Predictions of a model fitted to DFT for known or invented materials (not simulated directly):

| Formula | Space group | Functional | Calculated density [g/cm³] |
|---|---|---|---|
| monoclinic FrCs4SnHgSb3 | P2_1/c | ML-r²SCAN+rVV10 | 5.13 |
| monoclinic Sc4Sb3S | P2/c | ML-r²SCAN+rVV10 | 5.15 |
| Pd3Zn2 | R-3m | ML-r²SCAN | 10.5 |
| Na3Nd2SmS6 | R3m | ML-HSEsol | 4.07 |
| Ta3As2P3 | C2/m | ML-r²SCAN | 9.6 |
| C8H9CuF8N4Sb | P4/nmm | ML-r²SCAN+rVV10 | 2.48 |
| cubic Be4IrSi7 | F-43m | ML-r²SCAN | 4.16 |
| monoclinic Al7Cr7Ni2Pt3Rh15 | Cm | ML-r²SCAN | 10.1 |
| YTi2O4 | Cmcm | ML-r²SCAN+U | 5.29 |
| Nb2WNiGa3 | Cmcm | ML-r²SCAN | 10.2 |
| orthorhombic Ca2Ag2Sn3 | Cmcm | ML-GGA-PBEsol | 6.28 |
| triclinic VBi3B | P1 | ML-r²SCAN | 9.3 |
| monoclinic Hg5Se7 | C2/m | ML-r²SCAN+rVV10 | 8.07 |
| CsP3O6 | P21 | ML-HSEsol | 2.85 |
| orthorhombic Mg4SeSO2 | Cmmm | ML-HSE | 3.53 |
| TiHfB2 | Pmc21 | ML-GGA-PBEsol | 9.04 |